* 4H-SiC (000-1)–molybdenum monoboride interface: ML-DFT-r2SCAN interface energy 2.40 J/m²
* cadmium sulfide (0001)–IrSn$_2$ interface: ML-DFT-r2SCAN interface energy 0.76 J/m²
* InGaAs$_2$ (110)–AuZn interface: ML-DFT-r2SCAN interface energy 0.60 J/m²
* gallium phosphide (001)–tantalum hemicarbide interface: ML-DFT-r2SCAN interface energy 1.02 J/m²
* diamond (001)–Pt$_2$Sn$_3$ interface: ML-DFT-r2SCAN interface energy 4.48 J/m²
* zinc telluride (001)–tungsten diboride interface: ML-DFT-r2SCAN interface energy 1.88 J/m²
* O-terminated diamond (001)–titanium monotelluride interface: ML-DFT-r2SCAN interface energy -5.07 J/m²
* Ba on CdTe(110): ML-DFT-r2SCAN interface energy -3.66 J/m²